Properties predicted by machine learning for possibly hypothetical materials

| crystal | symmetry | case | method | remark | result |
|---|---|---|---|---|---|
| ordered Sr₀.₅Ca₁.₅Br₀.₅Cl₁.₅O | C2/c | - | ML-HSE06 | - | electronic contribution to the dielectric constant 2.93 |
| LiGeSiP3 | Cm | Al on Ge's site | ML-HSE06 | further charges may be stable | acceptor level (0/-) above E_v 0.08 eV |
| amorphous Si68Hf18Ni14 oxynitride with 44% N | - | - | ML-r2SCAN | a learned potential made the glass | static dielectric constant ε_0 9.2 |
| Ca₂CdGeI₂ | C2 | - | ML-HSE06 | - | predicted VBM–CBM gap 1.26 eV |
| Ni(111)/RuO₂(101) interface | - | - | ML-r2SCAN+rVV10 | this method failed a lab check | work of separation (WoS) 2.70 J m-2 |
| junction between In₀.₃₇₅Al₀.₄₃₇₅Ga₀.₁₈₇₅As and InₓGa₁₋ₓP (x = 0.875) (substrate: InP(001)) | - | - | ML-HSE06 with spin–orbit coupling | this method failed a lab check | conduction band lineup (second layer measured from the first layer) -0.14 eV |
| GaBe₂CuSe₄ | I4̄2m | (101)-oriented surface, from the bulk band edges | ML-r2SCAN | - | ionization potential 5.34 eV |
| junction between InₓGa₁₋ₓAs (x = 0.375) and InₓAl₁₋ₓAs (x = 0.25) (substrate: AlAs₀.₅₅Sb₀.₄₅(001)) | - | - | ML-HSE06 with spin–orbit coupling | this method failed a lab check | conduction band lineup (second layer measured from the first layer) 0.80 eV |
| TiSc₂Si₃ | P4/mmm | - | ML-r2SCAN | - | G-modulus 61 GPa |
| Tl₂ZrAs₂O₈ | P3̄ | - | ML-r2SCAN+rVV10 | - | predicted VBM–CBM gap 4.12 eV |
| GaRhO₃ | C2/m | (100)-oriented surface | an ML model of the study of adsorption in HSE06 (starting from r2SCAN+rVV10's structures) | - | ΔE_O* (HSE06) 3.03 eV |
| junction between ZnTe and InₓAl₁₋ₓSb (x = 0.1875) (substrate: In₀.₁₈₇₅Ga₀.₈₁₂₅Sb(001)) | - | - | ML-HSE06 with spin–orbit coupling | this method failed a lab check | conduction band lineup (second layer measured from the first layer) 0.01 eV |
| W₅IrSn₅C₇ | P1 | neutral C vacancy defect, C-rich growth conditions | ML-r2SCAN | - | E_f 1.14 eV |
| junction between InₓAl₁₋ₓN (x = 0.1875) and AlₓGa₁₋ₓN (x = 0.875) (substrate: ZnO(0001)) | - | - | ML-HSE06 with spin–orbit coupling | this method failed a lab check | conduction band lineup (second layer measured from the first layer) 0.72 eV |
| Sr2LaInSe2O4 | P-1 | - | ML-HSE06 | - | predicted VBM–CBM gap 2.24 eV |
| Zn₀.₆₂Si₀.₃₈O₁.₃₈ glass | - | - | ML-r2SCAN+rVV10 | a learned potential made the glass | energy of formation ΔE_f -2.24 eV per atom |